Machine-learning estimates.

Q: What does ML-DFT (r2SCAN) give for GeAlSSe (P2/c, monoclinic)?
A: The ε_elec from r2SCAN is 6.88.

Task: estimate the ML-DFT (r2SCAN) result for an iridium oxide contact to diamond(001).
Answer: interface energy E_int 2.51 J m-2

Task: estimate the ML-r²SCAN with HSE06 band edges result for a tantalum disulfide contact to O-terminated diamond(110) (remark: this method failed a lab check).
Answer: n-SBH 2.93 eV

Q: What does an ML model of a learned potential give for non-crystalline gallium-antimony-tellurium-selenium (9 at.% Ga, 11 at.% Sb, 40 at.% Te and 40 at.% Se)?
A: The ρ is 5.27 g cm⁻³.

Task: estimate the ML-r²SCAN+rVV10 result for La10Y5Sn4Ge2Se6 (C2/m).
Answer: formation energy from the elements -1.51 eV atom⁻¹

Q: What does ML-DFT (r2SCAN) give for V₃C (Imm2, orthorhombic)?
A: The ρ(300 K) is 37.3 μΩ cm.

Task: estimate the ML-DFT (r2SCAN) result for DyRh2Ge2 (I4/mmm).
Answer: shear elastic modulus 72 GPa

Task: estimate the ML-DFT (r2SCAN) result for crystalline IrTa on amorphous HfO2 (remark: a learned potential made the glass).
Answer: work of separation with slabs frozen at the interface geometry 3.81 J m-2

Q: What does ML-DFT (r2SCAN) give for amorphous P72Te28 oxide (remark: a learned potential made the glass)?
A: The static dielectric constant ε0 is 10.5.

Task: estimate the ML-DFT (r2SCAN) result for Pt21Si8 (I41/a).
Answer: predicted energy gap 0.00 eV

Q: What does ML-r²SCAN with HSE06 band edges give for a Hf₂Ga₃ contact to InAlAs₂(001) (remark: this method failed a lab check)?
A: The n-SBH is 0.53 eV.

Q: What does ML-DFT (r2SCAN) give for V₉O₂₁(PO₄) (P2₁, monoclinic)?
A: The ε(0) is 24.5.

Q: What does an ML model of a dielectric-dependent hybrid + spin-orbit coupling give for the LaAl₀.₅Y₀.₅O₃/strontium hafnate heterojunction, pseudomorphic on KTaO₃(001) (remark: this method failed a lab check)?
A: The conduction band offset ΔEc (positive if lower in the first layer) is -0.85 eV.

Task: estimate the ML-DFT (r2SCAN) result for the N impurity in Al at T = 450 K.
Answer: Gibbs energy of GB segregation -0.39 eV

Task: estimate the ML-DFT-PBEsol result for NiPt₄Au (C2/m, monoclinic).
Answer: shear elastic modulus 64 GPa

Q: What does ML-DFT (r2SCAN) give for NaBiS₂ (I4/mcm, tetragonal)?
A: The high-frequency dielectric constant is 10.2.